Estimated by a model fitted to DFT

compound; method; remark; result
HfO2(100) [P42/nmc] grown on SrO2(001) [I4/mmm]; estimated r2SCAN+rVV10; -; work per unit area to separate the interface into two free surfaces 1.4 J/m2
I4/mcm CoSn2(100) on P63/mmc Tb(0001); estimated r2SCAN+rVV10; -; work per unit area to separate the interface into two free surfaces 3.1 J/m2
KF(100) [Fm-3m] grown on Ba2OTe(001) [P4/nmm]; estimated r2SCAN+rVV10; -; work per unit area to separate the interface into two free surfaces 0.4 J/m2
Pm-3m FeNi3(110) on Fm-3m Co2FeAl(110); estimated r2SCAN+rVV10; -; work per unit area to separate the interface into two free surfaces 4.2 J/m2
Im-3m Fe(111) on P42/nmc Nb4O5(201); estimated r2SCAN+rVV10; -; work per unit area to separate the interface into two free surfaces 2.8 J/m2
LaNi2(111) [Fd-3m] grown on HfW2(111) [Fd-3m]; estimated r2SCAN+rVV10; -; work per unit area to separate the interface into two free surfaces 4.5 J/m2
LaGa2(0001) [P6/mmm] grown on Si(111) [Fd-3m]; estimated r2SCAN+rVV10; this method failed a lab check: work of separation; work per unit area to separate the interface into two free surfaces 2.8 J/m2
Ru(10-10) [P63/mmc] grown on ZrO2(100) [Pca21]; estimated r2SCAN+rVV10; this method failed a lab check: work of separation; work per unit area to separate the interface into two free surfaces 1.8 J/m2
RuAl(110) [Pm-3m] grown on PrMg2(110) [Fd-3m]; estimated r2SCAN+rVV10; -; work per unit area to separate the interface into two free surfaces 3.3 J/m2
PtSi(011) [Pnma] grown on HoTl(110) [Pm-3m]; estimated r2SCAN+rVV10; -; work per unit area to separate the interface into two free surfaces 2.5 J/m2
Pm-3n W(111) on Pbcn Mo2C(101); estimated r2SCAN+rVV10; -; work per unit area to separate the interface into two free surfaces 6.1 J/m2
LaGa2(0001) [P6/mmm] grown on Pb(111) [Fm-3m]; estimated r2SCAN+rVV10; -; work per unit area to separate the interface into two free surfaces 1.8 J/m2
Ir(111) on ZnO(11−20) (wurtzite structure); estimated r2SCAN+rVV10; this method failed a lab check: a work of adhesion's change between two substrates; reversible work per unit area to separate the interface into two free surfaces 1.5 J/m2
Pt(111) [Fm-3m] grown on NiGe(011) [Pnma]; estimated r2SCAN+rVV10; -; work per unit area to separate the interface into two free surfaces 3.5 J/m2
interface between Ni(111) and CaMoO4(112) (scheelite type); estimated r2SCAN+rVV10; this method failed a lab check: a work of adhesion's change between two substrates; reversible work per unit area to separate the interface into two free surfaces 1 J/m2
CaO(100) [Fm-3m] grown on LiCl(100) [Fm-3m]; estimated r2SCAN+rVV10; -; work per unit area to separate the interface into two free surfaces 0.4 J/m2